* cubic MgAl2O4(100) on cubic C(111), fit 3: ML-r2SCAN+rVV10 with HSE06 band edges valence-band edge of MgAl2O4 above that of C -2.08 eV
* RbAlSe2 (C2/c, #15), neutral vacant aluminum site, under aluminum-rich conditions: ML-r2SCAN+rVV10 formation energy E_f 5.15 eV
* Ga2O3 (gallium(III) oxide) (C2/m, #12), zinc substitutional on gallium: an ML model of the study of a defect (r2SCAN, against HSE06's band edges) (remark: further charges may be stable) ΔE_f of the defect at midgap under optimal growth conditions for its formation 1.43 eV
* Ti3TaCo2 (P4/mmm): ML-r²SCAN modulus of elasticity in shear 68 GPa